Approximate values from a learned model for real and hypothetical materials (not simulated directly)

[ML-DFT (r2SCAN)] Zr2Ni intermetallic (space group I4/mcm) (remark: without LO-TO splitting): highest-frequency Γ mode without LO–TO splitting = 213 cm⁻¹
[ML-r²SCAN+rVV10] AgNa2PS4 (space group P2_1) (remark: without LO-TO splitting): highest-frequency Γ mode without LO–TO splitting = 558 cm⁻¹
[ML-DFT (r2SCAN)] CrNO4 (space group P2_1/c) (remark: without LO-TO splitting): highest-frequency Γ mode without LO–TO splitting = 1493 cm⁻¹
[ML-r²SCAN+U] Sr3TiO5 (space group P4/mmm) (remark: without LO-TO splitting): highest-frequency Γ mode without LO–TO splitting = 776 cm⁻¹
[ML-r²SCAN+U] kieserite-type CoSO4·H2O (remark: without LO-TO splitting): highest-frequency Γ mode without LO–TO splitting = 3431 cm⁻¹
[ML-r²SCANh] CaSr8Ba27H2O35 (space group Cmce) (remark: without LO-TO splitting): highest-frequency Γ mode without LO–TO splitting = 612 cm⁻¹
[ML-DFT (r2SCAN)] magnesium ruthenium fluoride (MgRuF6) (space group R-3) (remark: without LO-TO splitting): highest-frequency Γ mode without LO–TO splitting = 643 cm⁻¹
[ML-PBE0] C6H3ClN2O4 (space group P212121) (remark: without LO-TO splitting): highest-frequency Γ mode without LO–TO splitting = 3113 cm⁻¹
[ML-DFT (r2SCAN)] strontium zirconium cadmium phosphide (Sr6Zr3Cd4P9) (space group I-4m2) (remark: without LO-TO splitting): highest-frequency Γ mode without LO–TO splitting = 346 cm⁻¹
[ML-DFT (r2SCAN)] Sc3Au4Al2 intermetallic (space group C2/m) (remark: without LO-TO splitting): highest-frequency Γ mode without LO–TO splitting = 309 cm⁻¹
[ML-DFT (r2SCAN)] Al2Bi7Te6Mo12Se24 (space group P21) (remark: without LO-TO splitting): highest-frequency Γ mode without LO–TO splitting = 379 cm⁻¹
[ML-r²SCAN+rVV10] ordered BaSe0.5S0.5 (space group R-3m) (remark: without LO-TO splitting): highest-frequency Γ mode without LO–TO splitting = 190 cm⁻¹
[ML-DFT (r2SCAN)] ZnCa5Sr2Ge2S10 (space group P-1) (remark: without LO-TO splitting): highest-frequency Γ mode without LO–TO splitting = 332 cm⁻¹
[ML-DFT (r2SCAN)] BaCaCu2S2Br2 (space group P4mm) (remark: without LO-TO splitting): highest-frequency Γ mode without LO–TO splitting = 286 cm⁻¹
[ML-DFT (r2SCAN)] calcium dysprosium oxide (CaDy2O4) (space group Pnma) (remark: without LO-TO splitting): highest-frequency Γ mode without LO–TO splitting = 645 cm⁻¹
[ML-DFT (r2SCAN)] MgBaO2 (space group I-42d) (remark: without LO-TO splitting): highest-frequency Γ mode without LO–TO splitting = 577 cm⁻¹
[ML-r²SCAN+rVV10] ordered Hg0.5Cd0.5S (space group P-4m2) (remark: without LO-TO splitting): highest-frequency Γ mode without LO–TO splitting = 277 cm⁻¹
[ML-PBE0] Ba4Zn2Si6O12C3N8 (space group P-1) (remark: without LO-TO splitting): highest-frequency Γ mode without LO–TO splitting = 2184 cm⁻¹
[ML-r²SCANh] Rb2Al2O7H6 (space group Aea2) (remark: without LO-TO splitting): highest-frequency Γ mode without LO–TO splitting = 3686 cm⁻¹
[ML-DFT (r2SCAN)] Rb2GeS3 (space group R-3) (remark: without LO-TO splitting): highest-frequency Γ mode without LO–TO splitting = 437 cm⁻¹
[ML-DFT (r2SCAN)] magnesium zinc antimonide (MgZnSb) (space group F-43m) (remark: without LO-TO splitting): highest-frequency Γ mode without LO–TO splitting = 200 cm⁻¹
[ML-DFT (r2SCAN)] zinc palladium tin oxide (Zn16PdSn7O32) (space group C2/m) (remark: without LO-TO splitting): highest-frequency Γ mode without LO–TO splitting = 677 cm⁻¹
[ML-DFT (r2SCAN)] ZnP2S6 (space group C2/c) (remark: without LO-TO splitting): highest-frequency Γ mode without LO–TO splitting = 621 cm⁻¹
[ML-DFT (r2SCAN)] NbTa2Sc2Sb2N6 (space group Cm) (remark: without LO-TO splitting): highest-frequency Γ mode without LO–TO splitting = 747 cm⁻¹